These calculated values have been blurred a little, so none is exact

m-hafnium dioxide, pair made of a Li interstitial defect and Hf-site In (Li_i–In_Hf) by approximate HSE06 => binding energy (positive if they attract) (In_Hf(0) + Li_i(+1) → In_Hf–Li_i(+1)) 0.62 eV
ZrSiO4 in I41/amd, F on O's site next to F on O's site by approximate HSE06 (remark: the host may rearrange around F_O–F_O(-1); the host may rearrange around F_O(-1)) => binding energy (positive if they attract) (F_O(-1) + F_O(0) → F_O–F_O(-1)) 0.57 eV
α-quartz silicon dioxide, pair made of O-site N and Si-site B (N_O–B_Si) by approximate HSE06 => binding energy (positive if they attract) (B_Si(0) + N_O(0) → B_Si–N_O(0)) 1.81 eV
InGaZnO4 in P2/m, interstitial H next to interstitial O, an ordered alloy by approximate HSE06 => binding energy (positive if they attract) (H_i(+1) + O_i(-2) → H_i–O_i(-1)) 1.44 eV
beta-Ga2O3 in C2/m, Ca on Ga's site next to F on O's site by approximate HSE06 => binding energy (positive if they attract) (Ca_Ga(-1) + F_O(+1) → Ca_Ga–F_O(0)) 0.81 eV
calcium fluoride in #225, pair made of a H interstitial defect and a F interstitial (H_i–F_i) by approximate HSE06 => transition level below conduction band (0/-2) 2.17 eV
BN in F-43m, Ti migration by the vacancy mechanism, zinc-blende, on B's site, paired with a vacancy of B, charge -2 by approximate r2SCAN => migration barrier (in all three dimensions) 5.43 eV
carbon in #227, pair made of N at a substitutional site and Ge at a substitutional site (N_C–Ge_C) by approximate HSE06 => binding energy (positive if they attract) (Ge_C(0) + N_C(+1) → Ge_C–N_C(+1)) 1.07 eV
corundum (aluminium oxide), pair made of Al-site Zr and Al-site Zn (Zr_Al–Zn_Al) by approximate HSE06 => binding energy (positive if they attract) (Zn_Al(-1) + Zr_Al(0) → Zn_Al–Zr_Al(-1)) 0.2 eV
m-zirconium oxide, pair made of Zr-site Si and Zr-site Hf (Si_Zr–Hf_Zr) by approximate HSE06 => binding energy (positive if they attract) (between neutral defects) -0.14 eV
silicon, pair made of Pt at a substitutional site and As at a substitutional site (Pt_Si–As_Si) by approximate HSE06 => binding energy (positive if they attract) (As_Si(+1) + Pt_Si(-1) → As_Si–Pt_Si(0)) 0.73 eV
wurtzite GaN in P63mc, Ge on Ga's site next to a vacancy of N by approximate HSE06 => transition level above valence band (+1/0) 2.09 eV
indium(III) phosphide, pair made of P-site S and In-site Cd (S_P–Cd_In) by approximate HSE06 => binding energy (positive if they attract) (Cd_In(-1) + S_P(+1) → Cd_In–S_P(0)) 0.26 eV
4H-SiC in P63mc, Al on Si's site by approximate HSE06 => transition level above valence band (0/-1) 0.74 eV
α-quartz germanium oxide in #152, migration of the Al interstitial, 1+ charge state by approximate r2SCAN => migration barrier (in all three dimensions) 2.53 eV
cubic Y2O3 in Ia-3, Al on Y's site next to F on O's site by approximate HSE06 => transition level below conduction band (0/-1) 0.93 eV
aluminum nitride, Al-site Ca (Ca_Al) by approximate HSE06 => transition level above valence band (0/-1) 0.78 eV